Surrogate-model predictions

We ran estimated DFT-HSE06 on Co on Si's site next to Pt on Si's site in 4H-SiC (P63mc) (remark: shallow levels aren't counted) and found that its (+1/0) defect level below the bottom of the conduction band is 2.61 eV.